Surrogate-model predictions

ML-HSE06 gives a complex of sodium in place of one indium atom and strontium substituting for indium in bixbyite In2O3 (Ia-3) (remark: shallow levels aren't counted) a transition level below conduction band (0/-1) of 1.44 eV.
ML-estimated HSE06 gives a Fe atom occupying a Ga site next to interstitial Na in β-Ga2O3 a binding energy (attraction positive) for Fe_Ga(-1) + Na_i(+1) → Fe_Ga–Na_i(0) of 0.67 eV.
ML-estimated HSE06 predicts that W interstitial with charge 0 in 3C-SiC has a diffusion barrier of 2.28 eV.
ML-estimated HSE06 gives a nearest-neighbor pair of a Si atom occupying a Hf site and substitutional Sc on the Hf sublattice in monoclinic HfO2 (remark: shallow levels aren't counted) a ε(-1/-2) above the valence band maximum of 4.89 eV.
ML-predicted HSE06 predicts that substitutional iodine on the oxygen sublattice paired with silicon on the yttrium site in cubic Y2O3 (Ia-3) has a pair binding energy (I_O(+3) + Si_Y(+2) → I_O–Si_Y(+5)) of 0.37 eV.
estimated HSE06 gives a single Sn atom replacing Al in the first coordination shell of Ba substituting for Al in α-Al2O3 an association energy for Ba_Al(-1) + Sn_Al(-1) → Ba_Al–Sn_Al(-2) of 0.03 eV.
ML-HSE06 gives As on P's site next to interstitial Cr in zinc-blende InP (remark: shallow levels aren't counted) a (+1/0) level measured from the valence band maximum of 1.07 eV.
ML-predicted HSE06 predicts that the Pd_Si substitutional defect next to interstitial Cr in Si-I has a binding energy with pair and constituents neutral of 1.64 eV.
surrogate HSE06 predicts that nitrogen on the carbon site next to a Si_C substitution in cubic diamond (C) (remark: shallow levels aren't counted) has a +1/0 level below the conduction band minimum of 1.72 eV.
ML-predicted HSE06 predicts that a silver atom occupying a titanium site next to nitrogen at an oxygen site in rutile TiO2 (P42/mnm) has a binding energy for Ag_Ti(-3) + N_O(+4) → Ag_Ti–N_O(+1) of 1.24 eV.
surrogate HSE06 gives Ga on Zr's site next to Sn on Zr's site in baddeleyite (ZrO2) a binding energy for E_F pinned at mid-gap of 0.17 eV.
ML-HSE06 gives N at an interstitial site next to Zr substituting for Hf in HfZrO4 (Pc) (an ordered alloy) a binding energy (positive if they attract) (Zr_Hf(0) + N_i(+2) → Zr_Hf–N_i(+2)) of 0.14 eV.
ML-estimated HSE06 predicts that a complex of Ta in place of one Zn atom and interstitial Li in InGaZnO4 (P2/m) (an ordered alloy) has a binding energy of the complex formed via Ta_Zn(+1) + Li_i(+1) → Ta_Zn–Li_i(+2) of -0.25 eV.
ML-predicted HSE06 gives substitutional C on the Ga sublattice next to a Cu interstitial in wurtzite GaN (P63mc) a binding energy of the neutral pair of 2.98 eV.
ML-estimated HSE06 gives the nearest-neighbour configuration of S occupying one O site and one Lu atom in place of a host Hf atom in zircon-type HfSiO4 (remark: shallow levels aren't counted) a ε(+3/+1) referenced to the valence band edge of 1.24 eV.
estimated HSE06 predicts that an arsenic atom occupying an oxygen site paired with a nitrogen interstitial in α-quartz SiO2 (P3221) (remark: shallow levels aren't counted) has a ε(-1/-2) − E_V of 5.68 eV.